Estimates for ideal, clean interfaces

Calculations on oP10-CrB4(001) on a zircon-type CaCrO4(101) substrate with surrogate r2SCAN+rVV10 (remark: this method failed a lab check: work of separation) yield a work of separation (WoS) of 1.31 J/m². With surrogate r2SCAN+rVV10, we obtain for C15 MgCu2(111) on a rhombohedral KLaS2(10-14) substrate (remark: this method failed a lab check: work of separation) a work of separation (WoS) of 0.98 J/m². Calculations on Fd-3m YIr2(100) on P63/mmc Ru(10-10) with surrogate r2SCAN+rVV10 yield a work of separation (WoS) of 4.43 J/m². With surrogate r2SCAN+rVV10, we obtain for tetragonal MnF2(110) on an A-type Nd2O3(0001) substrate a work of separation (WoS) of 1.17 J/m². Calculations on I4/mmm ZrAl3(001) on Pm-3m Pd3Sn(100) with surrogate r2SCAN+rVV10 yield a work of separation (WoS) of 5.27 J/m². Calculations on Imma BaAg2(011) on R-3m KBiS2(10-14) with surrogate r2SCAN+rVV10 (remark: this method failed a lab check: work of separation) yield a work of separation (WoS) of 0.8 J/m². With surrogate r2SCAN+rVV10, we obtain for marcasite-type NiSb2(010) on a cubic C(111) substrate (remark: this method failed a lab check: work of separation) a work of separation (WoS) of 2.46 J/m². With surrogate r2SCAN+rVV10, we obtain for hexagonal Ti(0001) on a rhombohedral BaSnF6(01-12) substrate (remark: this method failed a lab check: work of separation) a work of separation (WoS) of 3.41 J/m². Calculations on hexagonal AlB2(0001) on a 1T-PdTe2(0001) substrate with surrogate r2SCAN+rVV10 yield a work of separation (WoS) of 1.28 J/m². Calculations on fluorite-type NiSi2(110) on an orthorhombic Bi2GeO5(100) substrate with surrogate r2SCAN+rVV10 (remark: this method failed a lab check: work of separation) yield a work of separation (WoS) of 1.37 J/m². With surrogate r2SCAN+rVV10, we obtain for R-3c Ni3C(11-23) on Pm-3m CoAl(110) a work of separation (WoS) of 4.18 J/m². With surrogate r2SCAN+rVV10, we obtain for I4/mmm NbGa3(112) on Pm-3m CoGa(110) a work of separation (WoS) of 2.63 J/m².